{"formula": "IrAlGe4", "sg": "I41/amd", "xc": "ML-r2SCAN", "highest plasma frequency ωp in any direction [eV]": 4.51}
{"formula": "tetragonal Al₃FeGeMo₅", "sg": "P4̄m2, tetragonal", "xc": "ML-r2SCAN", "highest plasma frequency ωp in any direction [eV]": 2.89}
{"formula": "tetragonal Sc-Ir-In compound Sc₄Ir₂In₅", "sg": "P4/mmm, tetragonal", "xc": "ML-r2SCAN", "highest plasma frequency ωp in any direction [eV]": 4.96}
{"formula": "tetragonal Mg-Fe-Cu-Ir compound Mg₂Fe₂CuIr₃", "sg": "I4/mmm, tetragonal", "xc": "ML-r2SCAN", "highest plasma frequency ωp in any direction [eV]": 4.29}
{"formula": "Gd5Pt2Sb", "sg": "I422", "xc": "ML-r2SCAN", "highest plasma frequency ωp in any direction [eV]": 2.11}
{"formula": "orthorhombic Ba-Ni compound BaNi₅", "sg": "Imma, orthorhombic", "xc": "ML-r2SCAN", "highest plasma frequency ωp in any direction [eV]": 3.62}
{"formula": "Nb3Rh2Ag3", "sg": "Pmmm", "xc": "ML-r2SCAN", "highest plasma frequency ωp in any direction [eV]": 4.59}
{"formula": "monoclinic MnSn₄Te₈ (manganese tin telluride)", "sg": "C2/m, monoclinic", "xc": "ML-r2SCAN+rVV10", "highest plasma frequency ωp in any direction [eV]": 2.51}
{"formula": "trigonal Ca-Al-Pd-Au compound Ca₉AlPd₇Au₄₂", "sg": "P3̄m1, trigonal", "xc": "ML-r2SCAN", "highest plasma frequency ωp in any direction [eV]": 4.73}
{"formula": "monoclinic Mg-Pt-Ag compound MgPtAg₁₁", "sg": "C2/m, monoclinic", "xc": "ML-r2SCAN", "highest plasma frequency ωp in any direction [eV]": 7.10}
{"formula": "monoclinic Ba₉La₉Y₃Nb₂Se₂₇", "sg": "P2₁/c, monoclinic", "xc": "ML-r2SCAN+rVV10", "highest plasma frequency ωp in any direction [eV]": 1.11}
{"formula": "orthorhombic Ca-Co-Sn compound CaCoSn", "sg": "Pmma, orthorhombic", "xc": "ML-r2SCAN", "highest plasma frequency ωp in any direction [eV]": 2.68}
{"formula": "orthorhombic La-Sn-Ru-Rh compound La₇Sn₂Ru₅Rh₂", "sg": "Immm, orthorhombic", "xc": "ML-r2SCAN", "highest plasma frequency ωp in any direction [eV]": 2.84}
{"formula": "orthorhombic HfSc₄Al₂In₆Sn₃", "sg": "Cmmm, orthorhombic", "xc": "ML-r2SCAN", "highest plasma frequency ωp in any direction [eV]": 4.55}
{"formula": "Pd2AuH2", "sg": "I4/mmm", "xc": "ML-r2SCAN", "highest plasma frequency ωp in any direction [eV]": 6.73}
{"formula": "tetragonal InPdGe₂ (indium palladium germanide)", "sg": "P4̄, tetragonal", "xc": "ML-r2SCAN", "highest plasma frequency ωp in any direction [eV]": 5.03}